Estimates from a network trained on simulations for known or invented materials (not first-principles results):

the LaS/AlN (10-10) metal-semiconductor junction was studied in ML-r2SCAN, where its interfacial energy equals 1.81 J/m².
La2O3 (110) (Ia-3) covered by Ti5Si3 (10-11) (P6_3/mcm) was studied in ML-r²SCAN+rVV10 with HSE06 band edges (remark: this method failed a lab check), where its Schottky barrier height for electrons equals 0.82 eV.
Within ML-r2SCAN, BaAuIn4 (Cmcm) is found to have an E_form of -0.49 eV/atom.
the Si0.6Mg0.4O1.6/1L WS2 insulator-semiconductor interface was studied in ML-r²SCAN with hybrid band edges (remark: a learned potential made the glass; this method failed a lab check), where its conduction band offset (Si0.6Mg0.4O1.6 relative to WS2) equals 2.54 eV.
Within ML-r²SCAN+rVV10, a stack of two SbAsO4 monolayers (remark: this method failed a lab check) is found to have a work of separation of 0.436 J/m².
Within ML-DD-RSH-CAM, an O vacancy (V_O) in GaGeO3 (P-31m) (remark: further charges may be stable) is found to have a (+/0) thermodynamic transition level above the valence band edge of 2.72 eV.
Ca3Ag4ZnAs4S12 (C2/c) (temperature: 300) was studied in ML-r2SCAN, where its directionally averaged lattice thermal conductivity κl at 300 K for a monoisotopic composition (Peierls–Boltzmann equation, r2SCAN) equals 0.49 W/m-K.
Within ML-r2SCAN, NaScTi2O6 (R3) is found to have a static dielectric constant ε0 of 24.8.
the Sr2In2O5 (100) (Ima2)/Ge2ON2 (110) (Cmc2_1) heterojunction was studied in ML-r²SCAN+rVV10 with HSE06 band edges, where its valence band offset (Sr2In2O5 relative to Ge2ON2) equals 2.05 eV.
Within ML-r2SCAN, AcEr2SbP2S12 (P1) is found to have a bulk modulus K of 32.5 GPa.
Mg2ZrO2S2 (I4/mmm) was studied in ML-r²SCAN+rVV10, where its estimated energy band gap equals 2.30 eV.
Within ML-r²SCAN+rVV10, a film of V (110) on Bi2O3 (−101) (remark: this method failed a lab check) is found to have a work of separation of 3.73 J/m².
Within ML-r²SCAN with HSE06 band edges, the NbRh3/InAs (001) metal-semiconductor junction (remark: this method failed a lab check) is found to have a Schottky barrier height for electrons of -0.27 eV.
Within ML-HSE06, MnFe3SbWO12 (P-1) is found to have an electronic dielectric constant of 5.56.
Within ML-r2SCAN, SiO2/HfO2 (amorphous, oxide dipole layer with Ta/Dy = 75/25) (remark: a learned potential made the glass; this method failed a lab check; the HfO2 is largely crystalline) is found to have a threshold voltage shift of -0.148 V.
amorphous Ge79Sc14Ga7 oxynitride with 50% N was studied in ML-r²SCAN+rVV10 (remark: a learned potential made the glass), where its ΔE_form equals -1.22 eV/atom.
Within ML-r2SCAN, amorphous Se-Si (36 at.% Si, balance Se) (remark: a learned potential made the glass) is found to have an εs of 5.97.
Within ML-r2SCAN, Yb2CuOsO6 (P-43m) is found to have an estimated energy band gap of 0.00 eV.
Within ML-r2SCAN, TbCoSnH2 (P6_3/mmc) is found to have an electrical resistivity at 300 K of 39.6 uOhm cm.
Within ML-r²SCAN on a learned potential's paths, Pt migration by the interstitial mechanism in Pr2Pt3Sn2 (R3m) (path: the easiest) is found to have an activation energy for migration of 0.88 eV.
Interstitial H in Ra2BaIrO6 (R-3) (in the growth that favours it most) was studied in ML-r²SCAN with HSE06 band edges (remark: further charges may be stable), where its formation energy with the Fermi level at midgap equals 0.17 eV.
The (010) surface of NaLa2GdIn2Mo2O14 (C2) was studied in ML-r2SCAN, where its surface formation energy equals 0.99 J/m².
A Ni dopant on an As site (Ni_As) in Mg2Zn4AsSe6S4 (Pbcn) was studied in ML-r²SCAN+rVV10 with HSE06 band edges (remark: further charges may be stable), where its (+/0) thermodynamic transition level above the valence band edge equals 0.28 eV.
CaPdTeO6 (P-31c) was studied in ML-r2SCAN, where its effective mass of holes equals 4.8 m_e.
C12H28O4P2PtPo4 (P-1) was studied in ML-r²SCAN+rVV10, where its shear modulus of elasticity equals 5.4 GPa.
Within ML-r²SCAN+rVV10 with HSE06 band edges, a film of Cu3Au (111) on ZrSiO4 (101) is found to have a Schottky barrier height for electrons of 3.22 eV.
The (100) surface plane of Cd3Se2S (C2) was studied in ML-r²SCAN+rVV10, where its valence band maximum below the vacuum level equals 6.07 eV.
The (11-26) surface plane of Ag2CaS2 (R-3m) was studied in ML-r²SCAN+rVV10, where its surface formation energy equals 0.64 J/m².
P-3m1 Ti2O(01-11) on Fd-3m Si(111) was studied in ML-r²SCAN+rVV10 with HSE06 band edges (remark: this method failed a lab check), where its Schottky barrier height for electrons equals 0.47 eV.
Within ML-r2SCAN, Sc2Hf4Zn3C3 (C2/c) is found to have an estimated energy band gap of 0.00 eV.
Within ML-r2SCAN, Ca5AlTi3NbSi5O25 (P-1) is found to have a shear modulus of elasticity of 73 GPa.
Within ML-r2SCAN, amorphous SrSiTiON (20.1 at.% Sr, 14.5 at.% Si, 9.2 at.% Ti, 33.7 at.% O and 22.5 at.% N) (remark: a learned potential made the glass) is found to have an energy of formation per atom of -2.39 eV/atom.